Machine-learning estimates, not calculations

With ML-predicted DFT-r2SCAN, we obtain for vacancy-assisted diffusion of substitutional Fe on Si sites in cubic SiC (F-43m) (3C, q=0) a migration barrier of 4.88 eV.
With surrogate DFT-HSE06, we obtain for P on Al's site next to Ti on Al's site in α-Al2O3 (R-3c) (remark: shallow levels aren't counted) a (1+/0) CTL above the VBM of 4.69 eV.
With estimated DFT-HSE06, we obtain for a vacancy of Hf next to interstitial N in monoclinic HfO2 (P21/c) an E_bind for V_Hf (q = -4) + N_i (q = +1) → (V_Hf–N_i) (q = -3) (energy released on pairing) of 3.41 eV.